Neural-network predictions for real and hypothetical materials (not calculations).

compound  space group  system  method  result
ordered BaTe0.5S0.5  R-3m, rhombohedral  at a temperature of 300 K  ML-r2SCAN+rVV10  monoisotopic lattice thermal conductivity 3.7 W/mK
NH4KI2  I41/amd, tetragonal  at a temperature of 300 K  ML-r²SCAN  monoisotopic lattice thermal conductivity 1.04 W/mK
TbCl2F  C2/c, monoclinic  at a temperature of 300 K  ML-r²SCAN  monoisotopic lattice thermal conductivity 2.18 W/mK
Sr2SnS3  C2/c, monoclinic  -  ML-r2SCAN+rVV10  isotopically pure average lattice thermal conductivity at 300 K (r2SCAN, BTE) 1.53 W/mK
Cu2CdSiSe3S  Cm  at 300 K  ML-r²SCAN  monoisotopic lattice thermal conductivity 3.4 W/mK
BiScS3  P21/m  at 300 K  ML-r2SCAN+rVV10  monoisotopic lattice thermal conductivity 3.05 W/mK
Fr4Ra6W3O17  C2/c  at 300 K  ML-r²SCAN  monoisotopic lattice thermal conductivity 0.79 W/mK
ordered Y3MgIn0.5Ga0.5S7  R3, rhombohedral  at a temperature of 300 K  ML-r²SCAN  monoisotopic lattice thermal conductivity 1.48 W/mK
KCoIrS3  P21/m, monoclinic  at a temperature of 300 K  ML-r²SCAN  monoisotopic lattice thermal conductivity 3.3 W/mK
NiCo(SeO3)2  C2, monoclinic  at a temperature of 300 K  ML-r2SCAN+U  monoisotopic lattice thermal conductivity 3.15 W/mK
Er2Hf2Al3SN7  C2/c  at 300 K  ML-r²SCAN  monoisotopic lattice thermal conductivity 10.6 W/mK
Fe8Ti3O18  P3, trigonal  at a temperature of 300 K  ML-r2SCAN+U  monoisotopic lattice thermal conductivity 4.6 W/mK
Bi3Ga5SnO14  P321, trigonal  -  ML-r²SCAN  isotopically pure average lattice thermal conductivity at 300 K (r2SCAN, BTE) 1.42 W/mK
Nb6V3O11  C2/m, monoclinic  at a temperature of 300 K  ML-r2SCAN+U  monoisotopic lattice thermal conductivity 18.5 W/mK
Ba2CdTeAs4O12  P213, cubic  at a temperature of 300 K  ML-r²SCAN  monoisotopic lattice thermal conductivity 0.66 W/mK
CaMg2Bi2  P-3m1, trigonal  at a temperature of 300 K  ML-r2SCAN+rVV10  monoisotopic lattice thermal conductivity 5.0 W/mK